ML-r2SCAN gives YPtCuAl5 (Cc) a formation energy from the elements of -0.66 eV atom⁻¹.

ML-r2SCAN+rVV10 gives CsIBr4 (C2/c) a formation energy from the elements of -0.78 eV atom⁻¹.

ML-r2SCAN gives Hf2CrAu (P4/mmm) a formation energy from the elements of -0.22 eV atom⁻¹.

ML-r2SCAN predicts that NbPd3In (P4/mmm) has a formation energy from the elements of -0.44 eV atom⁻¹.

ML-r2SCAN+rVV10 gives Pb3TiO8 (P2/c) a formation energy from the elements of -1.58 eV atom⁻¹.

ML-r2SCAN predicts that Pd7As (Fm-3m) has a formation energy from the elements of -0.12 eV atom⁻¹.

ML-r2SCAN gives Cu8Si (F-43m) a formation energy from the elements of 0.00 eV atom⁻¹.

ML-r2SCAN+U predicts that CrTiVO6 (Pc) has a formation energy from the elements of -2.66 eV atom⁻¹.